These calculated values have been blurred a little, so none is exact

Crystal & Symmetry & System & Theory & Remark & Result \\
\hline
monoclinic ZrO2 & P21/c & nearest-neighbor pair of interstitial fluorine and magnesium in place of one zirconium atom & approximate HSE06 & Mg_Zr–F_i(-1) can rearrange into a lower defect; Mg_Zr–F_i can rearrange into a lower defect; F_i can rearrange into a lower defect & reaction energy gain for Mg_Zr(0) + F_i(-1) → Mg_Zr–F_i(-1) 1.51 eV \\
4H-SiC & - & complex of an O_C substitution and a C vacancy & approximate HSE06 & - & binding energy (positive if they attract) (O_C(+2) + v_C(0) → O_C–v_C(+2)) 1.13 eV \\